Estimated by a model fitted to DFT

ML-predicted r2SCAN+rVV10 run on film of orthorhombic ZrSi(001) on rhombohedral Bi₂GeTe₄(0001) (remark: this method failed a lab check: work of separation) finished: interfacial work of separation = 0.94 J m-2
ML-predicted r2SCAN+rVV10 run on film of hexagonal Ti₃Se₄(101̄0) on orthorhombic Fe₃Al₂Si₄(010) finished: interfacial work of separation = 2.05 J m-2